In place of calculations or measurements, all entries below give a machine-learned model's estimate of what the named method would yield. Some random noise has been added.

ML-estimated r2SCAN interfacial segregation energy (energy at the preferred interface site, taking the semiconductor interior as zero) for the Ir2Si/SiGe(110) heterointerface hosting an interstitial S atom (remark: an idealized interface): -2.44 eV.
For the interfacial segregation energy (energy at the preferred interface site, taking the semiconductor interior as zero) of Zn on a host lattice site at the buried interface of TiAl3-covered Si(001) (remark: an idealized interface), ML-estimated r2SCAN yields -2.31 eV.
In the ML-estimated r2SCAN description of Zn occupying one Si site in the interfacial region of Ni3Sn4/Si(001) (remark: an idealized interface), the dopant segregation energy (positive if the dopant prefers the semiconductor interior to every interface site) is -1.8 eV.
The bulk-to-interface transfer energy (dopant energy at the best interface site minus that in the semiconductor) obtained with ML-estimated r2SCAN for a substitutional B atom sitting between the amorphous Ti0.8Zr0.2O2 film and the Ge(001) surface (remark: an idealized interface; a learned potential made the glass) is about -2.1 eV.
We consider an interface between HfN and Si(110) containing an extra vanadium atom between lattice sites (remark: an idealized interface), for which the ML-estimated r2SCAN segregation energy per dopant atom is -2.30 eV.
For a system consisting of interstitial Hf at the boundary between Si(001) and a film of Cr (remark: an idealized interface), the ML-estimated r2SCAN segregation energy (negative when the best interface site is more stable than a site inside the semiconductor) is -3.46 eV.
Modelling an interstitial Fe atom at the interface of Pd on Si(110) (remark: an idealized interface) with ML-estimated r2SCAN, one finds that the dopant segregation energy is -2.1 eV.
The segregation energy (negative when the best interface site is more stable than a site inside the semiconductor) for Ni at an interstitial site at the Ge(001) face beneath a layer of NbPtSi (remark: an idealized interface), according to ML-estimated r2SCAN, is -1.79 eV.
Density functional theory with ML-estimated r2SCAN puts the solute segregation energy (energy with the dopant at its preferred interface site less that with it in the semiconductor) for an interface between Sn and Si(110) containing the Li_i defect (remark: an idealized interface) at about -0.3 eV.
With the ML-estimated r2SCAN functional, the interfacial segregation energy for the O_i defect at an interface site in the Pt3Sn/Si(001) stack (remark: an idealized interface) works out to about -1.0 eV.
